Surrogate-model predictions

| Formula | Theory | Remark | Ideal work of separation [J m⁻²] |
|---|---|---|---|
| Au(100) [Fm3̄m]/GeO₂(100) [P4₂/mnm] | ML-predicted r²SCAN+rVV10 | this method failed a lab check: work of separation | 0.57 |
| Cu₂CdGeTe₄(110) [I4̄2m]/KSmS₂(101̄4) [R3̄m] | ML-predicted r²SCAN+rVV10 | - | 0.47 |
| SrMg(100) [Pm3̄m]/TiW(100) [Fd3̄m] [bcc (100)] | ML-predicted r²SCAN+rVV10 | - | 2.19 |
| BaSiO₃(001) [P2₁2₁2₁]/ZnIn₂Te₄(001) [I4̄] | ML-predicted r²SCAN+rVV10 | - | 0.59 |
| LaTe(100) [Fm3̄m]/CdF₂(111) [Fm3̄m] | ML-predicted r²SCAN+rVV10 | this method failed a lab check: work of separation | 1.05 |
| BeTe(110) [F4̄3m]/MgSiAs₂(101) [I4̄2d] | ML-predicted r²SCAN+rVV10 | - | 0.67 |
| MgPd(110) [Pm3̄m]/InGaP₂(112) [P4̄m2] [zincblende (110)] | ML-predicted r²SCAN+rVV10 | this method failed a lab check: work of separation | 1.68 |
| BeO₂H₂(011) [P2₁2₁2₁]/GaP(100) [F4̄3m] | ML-predicted r²SCAN+rVV10 | - | 0.54 |
| Ti-terminated Ti₃SiC₂(0001)–La(001) interface | ML-predicted r²SCAN+rVV10 | this method has passed no lab check, and failed one on pairs that react | 2.43 |
| Nb(110) [Im3̄m]/PbTiO₃(110) [Pm3̄m] | ML-predicted r²SCAN+rVV10 | this method failed a lab check: work of separation | 3.03 |
| P63/mmc Be(0001) on Pm-3m ScPd3(100) | ML-predicted r²SCAN+rVV10 | - | 3.89 |
| Pm-3n Nb3Sn(110) on R-3m KLaS2(10-14) | ML-predicted r²SCAN+rVV10 | this method failed a lab check: work of separation | 1.51 |
| Mg(0001) [P6₃/mmc]/Cu₂CdGeSe₄(103) [I4̄2m] | ML-predicted r²SCAN+rVV10 | this method failed a lab check: work of separation | 0.98 |
| HfB₂(0001) [P6/mmm]/Rb₂PtS₂(011) [Immm] | ML-predicted r²SCAN+rVV10 | this method failed a lab check: work of separation | 1.52 |
| I4/mcm Ir3Si(001) on P-3m1 CaMg2As2(0001) | ML-predicted r²SCAN+rVV10 | this method failed a lab check: work of separation | 2.17 |
| polar orthorhombic hafnia-type ZrO₂(210)–K(110) interface | ML-predicted r²SCAN+rVV10 | this method failed a lab check: a work of adhesion's change between two substrates | 0.77 |
| NbB₂(101̄1) [P6/mmm]/YF₃(010) [Pnma] | ML-predicted r²SCAN+rVV10 | this method failed a lab check: work of separation | 0.63 |
| TmIn₃(110) [Pm3̄m]/MoO₃(100) [Pnma] | ML-predicted r²SCAN+rVV10 | this method failed a lab check: work of separation | 2.23 |
| LaSb₅O₁₂(101̄4) [R3̄m]/Gd₂Ti₂O₇(110) [Fd3̄m] | ML-predicted r²SCAN+rVV10 | - | 1.06 |
| TiSi₂(021) [Cmcm]/CaZn₂P₂(0001) [P3̄m1] | ML-predicted r²SCAN+rVV10 | this method failed a lab check: work of separation | 1.14 |
| Rh(100) [Fm3̄m]/PtAl(110) [P2₁3] | ML-predicted r²SCAN+rVV10 | - | 4.18 |
| Ta₂N(0001) [P3̄1m]/ZrB₂(0001) [P6/mmm] | ML-predicted r²SCAN+rVV10 | - | 8.96 |
| InSe(0001) [P6₃/mmc]/GaN(101̄0) [P6₃mc] | ML-predicted r²SCAN+rVV10 | - | 0.36 |
| TiW(111) [Fd3̄m] [bcc (111)]/RbTmS₂(101̄4) [R3̄m] | ML-predicted r²SCAN+rVV10 | this method failed a lab check: work of separation | 1.75 |
| Fd-3m LaMg2(111) on Pm-3n Nb3Te(111) | ML-predicted r²SCAN+rVV10 | - | 2.4 |
| Ta₂B(101) [I4/mcm]/Rh(100) [Fm3̄m] | ML-predicted r²SCAN+rVV10 | - | 5.75 |
| Ta-terminated Ta₂AlC(0001)–Ca(001) interface | ML-predicted r²SCAN+rVV10 | this method has passed no lab check, and failed one on pairs that react | 2.2 |
| Hf₅Al₃N(101̄1) [P6₃/mcm]/SrMg(110) [Pm3̄m] | ML-predicted r²SCAN+rVV10 | - | 1.91 |
| Ag(110) [Fm3̄m]/Bi₂MgO₆(110) [P4₂/mnm] | ML-predicted r²SCAN+rVV10 | this method failed a lab check: work of separation | 2.11 |
| Fm-3m Ir(110) on Fd-3m LiZn(100) | ML-predicted r²SCAN+rVV10 | - | 3.87 |
| Fm-3m Cu(110) on Pbcn V2C(010) | ML-predicted r²SCAN+rVV10 | - | 3.45 |
| Ba₃V₂O₈(011̄2) [R3̄m]/CuInSe₂(110) [I4̄2d] | ML-predicted r²SCAN+rVV10 | - | 0.78 |